Output of a DFT surrogate.

ML-HSE06 + spin-orbit coupling run on AlAs0.5P0.5/GaAs0.75P0.25 on InP(001) (remark: this method failed a lab check) finished: valence band offset (AlAs0.5P0.5 relative to GaAs0.75P0.25) = -0.63 eV
ML-HSE06 + spin-orbit coupling run on In0.5Ga0.5As0.9375Sb0.0625/In0.6875Al0.25Ga0.0625As0.5P0.5 heterostructure (substrate: In0.375Ga0.625As(001)) (remark: this method failed a lab check) finished: valence band offset (In0.5Ga0.5As0.9375Sb0.0625 relative to In0.6875Al0.25Ga0.0625As0.5P0.5) = 0.46 eV
ML-HSE06 + spin-orbit coupling run on InGaN (In fraction 0.0625)/AlN heterostructure (substrate: GaN(10−10)) (remark: this method failed a lab check) finished: valence band offset (In0.0625Ga0.9375N relative to AlN) = 0.69 eV
ML-HSE06 + spin-orbit coupling run on Zn0.375Cd0.625Se/In0.1875Ga0.8125As0.75P0.25 on GaSb(001) (remark: this method failed a lab check) finished: valence band offset (Zn0.375Cd0.625Se relative to In0.1875Ga0.8125As0.75P0.25) = -0.90 eV
ML-HSE06 + spin-orbit coupling run on In0.8125Al0.125Ga0.0625P/InAs0.1875P0.8125 on InP(001) (remark: this method failed a lab check) finished: valence band offset (In0.8125Al0.125Ga0.0625P relative to InAs0.1875P0.8125) = -0.13 eV
ML-HSE06 + spin-orbit coupling run on SiGe (Ge fraction 0.15625)/SiGe (Ge fraction 0.1875) heterostructure (substrate: Si0.5Ge0.5(001)) (remark: this method failed a lab check) finished: valence band offset (Si0.84375Ge0.15625 relative to Si0.8125Ge0.1875) = -0.01 eV
ML-HSE06 + spin-orbit coupling run on SiGe (Ge fraction 0.09375)/SiGe (Ge fraction 0.375) heterostructure (substrate: Si0.03125Ge0.96875(110)) (remark: this method failed a lab check) finished: valence band offset (Si0.90625Ge0.09375 relative to Si0.625Ge0.375) = -0.14 eV
ML-HSE06 + spin-orbit coupling run on GaAs/In0.3125Al0.0625Ga0.625As0.75P0.25 heterostructure (substrate: GaAs(001)) (remark: this method failed a lab check) finished: valence band offset (GaAs relative to In0.3125Al0.0625Ga0.625As0.75P0.25) = 0.04 eV
ML-HSE06 + spin-orbit coupling run on InGaAs (In fraction 0.75)/ZnTe heterostructure (substrate: ZnTe(110)) (remark: this method failed a lab check) finished: valence band offset (In0.75Ga0.25As relative to ZnTe) = 0.16 eV
ML-HSE06 + spin-orbit coupling run on ZnCdSe (Zn fraction 0.125)/In0.5Al0.375Ga0.125As heterostructure (substrate: InP(001)) (remark: this method failed a lab check) finished: valence band offset (Zn0.125Cd0.875Se relative to In0.5Al0.375Ga0.125As) = -0.58 eV
ML-HSE06 + spin-orbit coupling run on Hg0.3125Zn0.5625Cd0.125S/GaAsP (P fraction 0.25) heterostructure (substrate: GaAs(110)) (remark: this method failed a lab check) finished: valence band offset (Hg0.3125Zn0.5625Cd0.125S relative to GaAs0.75P0.25) = -1.07 eV
ML-HSE06 + spin-orbit coupling run on In0.3125Ga0.6875As/In0.1875Al0.375Ga0.4375As on In0.25Al0.75As(001) (remark: this method failed a lab check) finished: valence band offset (In0.3125Ga0.6875As relative to In0.1875Al0.375Ga0.4375As) = 0.21 eV